Machine-learning estimates for real and hypothetical materials.

With ML-DFT-r2SCAN, we obtain for the Ir2Ta10Zr3O5(110) surface (space group Cmcm) a surface energy of 2.26 J/m².
Calculations on the CoFeSi(100) surface (space group P2_1/m) with ML-DFT-r2SCAN yield a work function of 4.28 eV.
Calculations on the Zn0.75Cd0.25O/Al0.6875In0.3125N heterojunction on GaN(0001) with ML-HSE06 + spin-orbit coupling (remark: this method failed a lab check) yield a hole barrier from the first layer into the second of 0.24 eV.
With ML-r2SCAN+U, we obtain for RbVS2 (space group C2/m) (remark: without LO-TO splitting) a highest zone-center phonon of 398 cm⁻¹.
With ML-DFT-r2SCAN, we obtain for Hf5Sb35Ru24 (space group Cmmm) a bulk modulus of 144 GPa.
With ML-DFT-r2SCAN, we obtain for Sc3Ni/amorphous zirconia (remark: a learned potential made the glass; this method failed a lab check) an effective work function of 3.59 eV.
With ML-r2SCAN+rVV10, we obtain for BiPbFr (space group Imm2) a hole mass of 0.56 m_e.
Calculations on glassy Si0.4K0.32Al0.15Ti0.13O1.45 with ML-DFT-r2SCAN (remark: a learned potential made the glass) yield a static dielectric constant of 6.73.
Calculations on the niobium carbide (100)–antimonene monolayer interface with ML-r2SCAN+rVV10 yield a unrelaxed work of separation of 0.76 J/m².
With ML-r2SCAN+rVV10, we obtain for the graphite–zirconium trisulfide monolayer interface a unrelaxed work of separation of 0.32 J/m².
With ML-r2SCAN+U, we obtain for Ti2MnRa3O9 (space group P6_3mc) a bulk modulus of 128 GPa.
Calculations on Al on Si's site in Zn2SnSiAs4 (space group I-4) with ML-DFT-HSE06 (remark: further charges may be stable) yield a transition level above valence band (0/-1) of 0.02 eV.
Calculations on CoV2TaTm2BaO11 (space group Pnma) with ML-DFT-HSE06 (remark: 4f levels left out) yield a predicted band gap of 2.32 eV.
Calculations on LuPaGe3O8 (space group I-4) with ML-DFT-r2SCAN yield a shear modulus of 40.3 GPa.
With ML-DFT-r2SCAN, we obtain for In4Pt3NiY2 (space group P-4m2) a formation energy of -0.73 eV per atom.
With ML-DFT-r2SCAN, we obtain for Cu2SrAs2 (space group I4/mmm) a plasma frequency of 4.17 eV.